Estimated by a model fitted to DFT

ML-r2SCAN gives H_C with a neighbouring V_C carrying total charge -1 in 4H-SiC a long-range migration barrier of 3.18 eV.
estimated r2SCAN gives interstitial Ta atoms [+1] in Cu2O (Pn-3m) (cuprite) an activation energy for migration of 0.78 eV.
ML-predicted r2SCAN gives S on the O site paired with a O vacancy [+2] in BeO (P63mc) (wurtzite) a migration energy of 2.62 eV.
ML-HSE06 predicts that the Ge interstitial, q = 0 in zinc-blende ZnTe has a long-range migration barrier of 0.59 eV.
surrogate HSE06 gives the As_Sc–V_Sc complex in charge state -1 in Sc2O3 (Ia-3) (bixbyite) a hopping barrier for long-range diffusion of 2.66 eV.
ML-estimated r2SCAN predicts that the Ru interstitial in the +3 charge state in Al2O3 (R-3c) (corundum) has a diffusion barrier of 3.83 eV.
ML-predicted r2SCAN gives W(i), q = +2 in zinc-blende ZnSe a long-range migration barrier of 1.11 eV.
ML-predicted r2SCAN gives I substituting O and migrating via a O vacancy [-1] in polar orthorhombic HfO2 a hopping barrier for long-range diffusion of 3.36 eV.
ML-r2SCAN gives vacancy-assisted N on Te sites (with V_Te) with charge +3 in CdTe (F-43m) (zinc-blende) a long-range migration barrier of 1.22 eV.
ML-r2SCAN gives the +6 state of the interstitial W atom in ZrO2 (tetragonal) a long-range migration barrier of 3.03 eV.